ML estimates for known or invented materials (not simulated directly):

With ML-r2SCAN+rVV10 with HSE06 band edges, we obtain for an orthorhombic PbBi₂S₄(001)/rhombohedral PrAlO₃(112̄0) stack (remark: 4f levels left out) a valence-band offset (PbBi₂S₄ minus PrAlO₃) of 1.8 eV.

With ML-r2SCAN+rVV10 with HSE06 band edges, we obtain for a rock-salt MgO(100)/rhombohedral LaAlO₃(112̄0) stack a valence-band offset (MgO minus LaAlO₃) of 1.0 eV.

With ML-r2SCAN+rVV10 with HSE06 band edges, we obtain for an orthorhombic CaTiO₃(100)/tetragonal Ba₂HfS₄(001) stack a valence-band offset (CaTiO₃ minus Ba₂HfS₄) of -1.9 eV.

With ML-r2SCAN+rVV10 with HSE06 band edges, we obtain for a tetragonal ZrO₂(100)/Cd₂Al₂O₅(010) [Ima2] stack a valence-band offset (ZrO₂ minus Cd₂Al₂O₅) of -0.6 eV.

With ML-r2SCAN+rVV10 with HSE06 band edges, we obtain for P-3m1 Sm2O2S(0001) on P3121 GeO2(10-10), fit 2 (remark: 4f levels left out) a valence-band offset (Sm₂O₂S minus GeO₂) of 2.2 eV.

With ML-r2SCAN+rVV10 with HSE06 band edges, we obtain for a trigonal MgCl₂(0001)/tetragonal CuGaSe₂(110) stack a valence-band offset (MgCl₂ minus CuGaSe₂) of -3.4 eV.

Calculations on a tetragonal ZnP₂(001)/cubic BP(110) stack with ML-r2SCAN+rVV10 with HSE06 band edges yield a valence-band offset (ZnP₂ minus BP) of -0.4 eV.

With ML-r2SCAN+rVV10 with HSE06 band edges, we obtain for a cubic C(110)/tetragonal BiOBr(001) stack a valence-band offset (C minus BiOBr) of 1.0 eV.

Calculations on a rhombohedral MgAl₂Se₄(0001)/SiC(111)B [F4̄3m] stack with ML-r2SCAN+rVV10 with HSE06 band edges yield a valence-band offset (MgAl₂Se₄ minus SiC) of -0.6 eV.

Calculations on a tetragonal Ca₄Sb₂O(001)/rhombohedral RbLaSe₂(0001) stack with ML-r2SCAN+rVV10 with HSE06 band edges yield a valence-band offset (Ca₄Sb₂O minus RbLaSe₂) of -0.9 eV.

With ML-r2SCAN+rVV10 with HSE06 band edges, we obtain for Cc Cu2SiSe3(010) on Cmc21 Si2N2O(110) a valence-band offset (Cu₂SiSe₃ minus Si₂N₂O) of 2.3 eV.

With ML-r2SCAN+rVV10 with HSE06 band edges, we obtain for Pnma NaMgF3(010) on P212121 Ag2GeO3(001) a valence-band offset (NaMgF₃ minus Ag₂GeO₃) of -3.6 eV.

With ML-r2SCAN+rVV10 with HSE06 band edges, we obtain for a cubic RbI(110)/PbFCl-type LaSF(101) stack, fit 3 a valence-band offset (RbI minus LaSF) of -0.3 eV.

Calculations on P213 RuSi(100) on R-3m CuGaO2(01-12) with ML-r2SCAN+rVV10 with HSE06 band edges yield a valence-band offset (RuSi minus CuGaO₂) of 1.1 eV.

With ML-r2SCAN+rVV10 with HSE06 band edges, we obtain for an orthorhombic SrCaGe(100)/cubic BaSnO₃(100) stack a valence-band offset (SrCaGe minus BaSnO₃) of 3.2 eV.

Calculations on a cubic Ar(111)/hexagonal CdS(112̄0) stack with ML-r2SCAN+rVV10 with HSE06 band edges yield a valence-band offset (Ar minus CdS) of -4.5 eV.